Neural-network predictions for materials that may not exist (not first-principles results).

We ran ML-r2SCAN+rVV10 with HSE06 band edges on a Ni(001) coating on KTaO₃(110) (cubic perovskite type) and found that its n-type barrier height is -0.17 eV.